# Approximate values from a learned model (not simulated directly)

ML-r2SCAN+rVV10 predicts that the (201) surface of Sr3MgSe4 (space group Cmmm) has an ionization potential (IP) of 4.75 eV.
ML-r2SCAN with HSE06 band edges predicts that Ti2Pd on SiGe(001) (remark: this method failed a lab check) has an electron injection barrier of 0.51 eV.
ML-HSE predicts that Li2MnAuI5O16 (space group R3m) has an estimated E_g of 2.36 eV.
ML-r2SCAN+rVV10 predicts that LiNiBSe3 (space group Cc) has an estimated E_g of 0.58 eV.
ML-r2SCAN+rVV10 predicts that PtS2 (0001) grown on ScTaO4 (010) (remark: this method failed a lab check) has a work of separation per unit area of 0.41 J m-2.
ML-r2SCAN with HSE06 band edges gives Co on diamond(111) (remark: this method failed a lab check) an electron injection barrier of 4.33 eV.
ML-r2SCAN+U gives BaSrLaWO6 (space group P-1) a hole effective mass of 5.8 m₀.
ML-r²SCAN gives HfZrS6 (space group Pm) a static dielectric constant of 10.2.
ML-r²SCAN predicts that Ca3MgAl6Au5 (space group Pc) has an unscreened plasma frequency of 4.28 eV.
ML-HSE predicts that the Sr2MgAsP(010) surface (space group Cmc2_1) (from the bulk band edges) has an ionization potential (IP) of 3.17 eV.
ML-r2SCAN+rVV10 with HSE06 band edges gives a SrHBr (001)/VS4 (11-1) heterostructure a valence-band edge of SrHBr above that of VS4 of -1.30 eV.
ML-r2SCAN with HSE06's shift predicts that melt-quenched amorphous Ge54Se46 (remark: a learned potential made the glass; this method failed a lab check) has an estimated optical band gap (Tauc) of 0.69 eV.
ML-r2SCAN and r2SCAN+rVV10 gives Bi2Te3 (space group R-3m) an electronic dielectric constant of 23.9.
ML-r2SCAN+rVV10 with HSE06 band edges gives Ir(001) on LaPO4(010) (monazite structure) an electron injection barrier of 4.26 eV.
ML-r2SCAN+rVV10 gives Pb and P on each other's sites in ZnIn2PbP4 (space group I-42m) (charge: 0) a formation energy of a pair of neighbouring anti-site defects of 1.74 eV.
ML-r2SCAN+rVV10 with HSE06 band edges predicts that a H substitutional on S in ZrS2 (space group P-3m1) (remark: further charges may be stable) has a (+1/0) CTL above the VBM of 1.61 eV.
ML-r2SCAN with HSE06 band edges predicts that Si (110) covered by PdPb2, with interfacial Sb (remark: this method failed a lab check) has an electron injection barrier of 0.49 eV.
ML-r²SCAN gives Nb on Cd2SeTe(001) an interface energy of 0.19 J m-2.
ML-r2SCAN+D4 predicts that Nb6Cd2Rh2Cl2O21 (space group P21/m) has an incompressibility of 116 GPa.
ML-HSE gives Ca3La2Sn5Bi2O19 (space group I4/mmm) an electronic dielectric constant of 4.27.
ML-r²SCAN gives DyCuPb (space group P6_3mc) an incompressibility of 79 GPa.
ML-HSE predicts that AgTaN2 (space group I-42d) has a formation energy from the elements of -0.45 eV per atom.
ML-r2SCAN+rVV10 predicts that the CrO2Cl2 bilayer (remark: this method failed a lab check) has a separation energy per unit area of 0.186 J m-2.
ML-r2SCAN+rVV10 with HSE06 band edges gives P63/mmc Mg(0001) on Pbca PdSe2(001) (remark: this method failed a lab check) an electron injection barrier of 0.34 eV.